Estimates, from a fitted model

# ML-estimated mean atomic volume [Å^3]; ML-estimated coefficient of thermal conductivity [W m⁻¹ K⁻¹]; ML-estimated compression modulus [GPa]
In12Sc = 25.2 26.1 46.1
BiTe0.7S0.3I = 35.3 0.51 21.6
SiMn0.9Cu0.1Rh2 = 13.15 25.7 216
Sc3AlO6 = 10.99 9.6 193
Ge8H6BrN3O6 = 14.53 1.92 25.4
AgFe3As3H2O12 = 11.82 2.07 77
Bi4Tl2O7 = 18.96 1.41 28.4
ZnHfF6 = 15.00 2.86 20.2
BaH2C6SO4 (Pbcm) = 12.67 1.77 24.1
Rb3Cd2Cl7 = 29.2 0.93 23.5
potassium tetrachlorochromate(II) (K2CrCl4) = 27.7 1.12 19.3
CrH6IO4 = 11.62 1.67 23.3
Cr16GdO44 = 14.78 3.01 29.1
CoErGe = 17.20 3.01 117
SrCsC3S3O3 = 20.1 1.22 19.5
Ba3P3.9As0.1 (Fdd2) = 29.9 0.96 40.0